Properties predicted by machine learning for materials that may not exist (not first-principles results).

crystal; symmetry; method; E_f [eV per atom]
cubic Sn4Ir4Sr3; No. 217; ML-r²SCAN; -0.57
monoclinic C2H3ON5; No. 11; ML-r2SCAN+rVV10; 0.00
trigonal Al2Sc2MgTe3Se4; No. 156; ML-r2SCAN+rVV10; -1.27
tetragonal ZrBi2O4S; No. 123; ML-HSE; -1.87
trigonal NbCd2P6RuRh2; No. 147; ML-r²SCAN; -0.51
trigonal Pt10Al3Zr5Hf6; No. 164; ML-r²SCAN; -1.09
orthorhombic Gd6Sr4O13; No. 45; ML-HSE; -3.23
LiCa2RuO3N; Pmn21; ML-HSE; -1.82